Machine-learning estimates for known or invented materials (not first-principles results):

According to ML-DFT-r2SCAN, Ti3Mg2Sn (P-6m2) has an estimated bandgap energy of 0.00 eV.

At the ML-r2SCAN+rVV10 level, Tl₂SrBr₄ (C2/m, No. 12) shows a bulk modulus of 16.2 GPa.

According to ML-DFT-r2SCAN, Sc27Ti4Pd4 (I4/mmm) has a formation energy per atom of -0.14 eV atom⁻¹.

At the ML-r2SCAN+rVV10 level, the (40-1) surface of Cs3InSb2 (C2/m) shows an ionization potential of 2.46 eV.

According to ML-DFT-HSE06, an Al-for-Ge substitution in Sr₂GaGeN (P2₁/m, No. 11) (remark: further charges may be stable) has a charge-state transition level (0/1-) referenced to the VBM of 0.14 eV.

At the ML-r2SCAN+rVV10 with HSE06 band edges level, the graphite/GaSe monolayer junction (remark: this method failed a lab check) shows a φBn of 1.20 eV.

At the ML-HSE06+SOC level, the MgSTe (Te fraction 0.6875)/InP interface grown on CdSe(001) (remark: this method failed a lab check) shows a conduction band offset Ec(InP) − Ec(MgS₀.₃₁₂₅Te₀.₆₈₇₅) of -1.15 eV.

At the ML-DFT-HSE06 level, Rb6La4Bi2Te3O9 (P-4m2) shows an estimated bandgap energy of 1.56 eV.

According to ML-DFT-r2SCAN, Ni₃V/a-Al₂O₃ (remark: a learned potential made the glass) has a work of adhesion Wad for rigid separation of 1.74 J m⁻².

According to ML-DFT-r2SCAN, a-SiO₂/(Al,Tm)Ox/a-HfO₂ (Al:Tm = 50:50 in the interlayer) (remark: a learned potential made the glass; this method failed a lab check; the HfO2 is largely crystalline) has a Vth shift of -0.090 V.

At the ML-HSE06+SOC level, the ZnCdS (Zn fraction 0.625)/In₀.₃₁₂₅Al₀.₆₈₇₅As₀.₃₇₅P₀.₆₂₅ interface grown on Zn₀.₆₂₅Cd₀.₃₇₅S(001) (remark: this method failed a lab check) shows a valence band offset Ev(Zn₀.₆₂₅Cd₀.₃₇₅S) − Ev(In₀.₃₁₂₅Al₀.₆₈₇₅As₀.₃₇₅P₀.₆₂₅) of -1.06 eV.

According to ML-DFT-r2SCAN, a-SiO₂/(Gd,Dy)Ox/a-HfO₂ (Gd:Dy = 75:25 in the interlayer) (remark: a learned potential made the glass; this method failed a lab check; the HfO2 is largely crystalline) has a Vth shift of -0.432 V.

At the ML-r2SCAN+rVV10 level, a neutral Y vacancy in KYGeSe₃ (P2₁/m, No. 11) (Y-rich) shows a ΔEf of 7.81 eV.

According to ML-DFT-r2SCAN, Cs₃Ba₂Cd₃In₃As₄P₃ (Amm2, No. 38) (remark: without LO-TO splitting) has an ω_max(Γ) of 279 cm^-1.

At the ML-r2SCAN+rVV10 level, amorphous zinc germanium tin oxide (Ge/(Zn+Ge+Sn) = 0.19, Sn/(Zn+Ge+Sn) = 0.11) (remark: a learned potential made the glass) shows a gravimetric density of 5.49 g/cm^3.

At the ML-DFT-r2SCAN level, SrCaGe₂O₄ (Pnma, No. 62) shows a CBM effective mass of 0.96 m₀.

According to ML-r2SCAN+rVV10 with HSE06 band edges, a film of Al₃Sc (111) on fluorite-structured CaF₂ (110) has a φBn of 3.26 eV.

According to ML-r2SCAN+rVV10, amorphous SiAlLaON (22.5 at.% Si, 12.1 at.% Al, 5.6 at.% La, 36.5 at.% O and 23.3 at.% N) (remark: a learned potential made the glass) has an elastic modulus of 135 GPa.

According to ML-DFT-r2SCAN, Sm₂PtZn₄Ti₃ (R3, No. 146) has a plasma frequency of 1.77 eV.

According to ML-HSE06+SOC, Ge/Cd0.3125Mg0.6875S on GaP(001) (remark: this method failed a lab check) has a conduction band offset Ec(Cd₀.₃₁₂₅Mg₀.₆₈₇₅S) − Ec(Ge) of 0.02 eV.

At the ML-DD-RSH-CAM level, a Si-for-Ag substitution in AgIn₅Se₄S₄ (P4̄2m, No. 111) (remark: further charges may be stable) shows a charge-state transition level (0/1-) referenced to the VBM of 2.12 eV.

At the ML-r2SCAN with HSE06 band edges level, a C-for-N substitution in BaSi₆ON₈ (Imm2, No. 44) (in the growth that favours it most) (remark: further charges may be stable) shows an energy of defect formation with the Fermi level at the gap centre of 0.97 eV.

At the ML-DFT-HSE06 level, Gd(SO₃)Cl (Pnma, No. 62) (remark: without LO-TO splitting) shows an ω_max(Γ) of 1141 cm^-1.

According to ML-DFT-HSE06, a (111̄)-oriented surface of BaLaSbO₅ (P2₁, No. 4) (from the bulk band edges) has an ionization potential of 6.23 eV.

At the ML-r2SCAN+U+rVV10 level, FeHfCl6 (C2/c) (at 300 K) shows an isotopically pure lattice thermal conductivity of 1.51 W/mK.

According to ML-HSE06+SOC, the MgS/InAlP (In fraction 0.5) interface grown on GaAs(001) (remark: this method failed a lab check) has a conduction band offset Ec(In₀.₅Al₀.₅P) − Ec(MgS) of -0.35 eV.

At the ML-r2SCAN+rVV10 level, amorphous gallium zirconium oxide (Zr/(Ga+Zr) = 0.29) (remark: a learned potential made the glass) shows a formation energy per atom of -2.52 eV atom⁻¹.

At the ML-DFT-r2SCAN level, ZrZnAlGe (I-4m2) shows a bulk modulus of 108 GPa.

According to ML-r2SCAN+U, Cu3Ni2P2W2O16 (P2/m) has a bulk modulus of 125 GPa.

According to ML-r2SCAN, quasi-harmonic to first order, Mo3Pd2N2 (P63/mmc) has an αV/3 at 300 K (r2SCAN) of 7.7 ppm/K.

According to an ML model of a dielectric-dependent hybrid+SOC, the β-Al₀.₇₅In₀.₅Ga₀.₇₅O₃/β-(Al₀.₇₅Ga₀.₂₅)₂O₃ interface grown on β-Al₀.₅Ga₁.₅O₃(2̄01) (remark: this method failed a lab check) has a conduction band offset Ec(β-Al₁.₅Ga₀.₅O₃) − Ec(β-Al₀.₇₅In₀.₅Ga₀.₇₅O₃) of 1.11 eV.

At the ML-DFT-r2SCAN level, Ag₂InAlSe₂S₂ (C2, No. 5) shows a lattice contribution to the thermal conductivity at 300 K (directional average, single isotope per element, r2SCAN + BTE) of 0.53 W/mK.